Estimates, from a fitted model

For each compound: ML-estimated work function [eV]; ML-estimated formation enthalpy [eV/at.]; ML-estimated shear modulus [GPa]; ML-estimated average atomic volume [Å³ per atom]
Nb2Al2Fe3Pd3O14: 5.12 -2.10 61 11.10
CeB6N0.2: 2.72 -0.56 120 10.05
aluminium monoselenide (AlSe): 5.36 -0.98 18 24.3
Ga4S3 (Pnnm, orthorhombic): 4.68 -0.72 29 21.0
NbSeBr: 4.60 -1.13 22 23.2
La0.6Ca0.4Te6: 4.85 -0.55 16 33.7
Ti0.56Ta0.44B: 4.09 -0.93 200 10.73
CeB5.95O0.25: 2.75 -0.65 120 10.08
Ce3Te3I4Cl: 4.36 -1.73 15 35.1
Ti0.96Ho0.04Se2: 5.50 -1.24 23 21.9
HgB2: 4.40 0.22 64 11.53
Zn0.83Cd0.17S: 5.21 -0.99 29 20.7
LiMn2S4: 5.30 -0.93 21 18.13
ScCON (R3m): 4.42 -1.82 34 12.50
La0.5Ca0.5B6: 2.79 -0.46 150 9.80
Dy2Pd12As7: 4.48 -0.68 35 16.40
LiFeSb: 3.40 -0.33 28 17.64
ZnAl2: 4.33 -0.05 32 16.53
Al0.8B0.2N: 4.97 -1.50 140 9.71
NiPdO2: 5.28 -0.98 61 10.54
Pb0.85Sn0.15: 4.13 -0.03 11 30.3
V0.27Ge0.73: 4.64 -0.13 90 15.55
NdNi0.25Zn4.75: 4.06 -0.36 44 17.52
LaAl4: 3.82 -0.39 42 21.1
EuMn6: 3.51 -0.08 50 15.85
La0.5Sr0.5B6: 2.63 -0.47 150 10.07
La0.88Ca0.12B6: 2.68 -0.52 120 10.26
ZnTe2: 4.90 -0.34 22 27.6
Na2V2S3O12: 5.22 -1.96 25 12.45
Bi0.7Sb0.3: 4.39 -0.01 15 34.2
CeSi6: 4.22 -0.26 56 18.79
Lu2Mn: 3.19 -0.10 28 24.0